Estimated by a model fitted to DFT

compound	theory	remark	separation work [J m-2]
PrCd(110) (Pm-3m) on a Ti5Si3(10-11) (P63/mcm) substrate	ML-estimated r²SCAN+rVV10	-	2.44
AcH2(111) (Fm-3m) on a BaWO4(112) (I41/a) substrate	ML-estimated r²SCAN+rVV10	this method failed a lab check: work of separation	0.86
FeNi3(100) (Pm-3m) on a PtTe(0001) (R-3m) substrate	ML-estimated r²SCAN+rVV10	-	2.16
HfB2(0001) (P6/mmm) on a LaGa2(10-11) (P6/mmm) substrate	ML-estimated r²SCAN+rVV10	-	3.24